According to ML-r2SCAN+rVV10, GdSb(100) grown on CuScO2(11-20) has an interface dipole (ID) of 1.4 eV. At the ML-r2SCAN+rVV10 level, TlBiS2(10-14) grown on BaMg2Sb2(0001) shows an interface dipole (ID) of 0.0 eV. According to ML-r2SCAN+rVV10, WP2(010) grown on SnO2(100) has an interface dipole (ID) of -1.1 eV. At the ML-r2SCAN+rVV10 level, trigonal La2O3(0001) grown on PdS(001), fit 3 shows an interface dipole (ID) of -1.2 eV.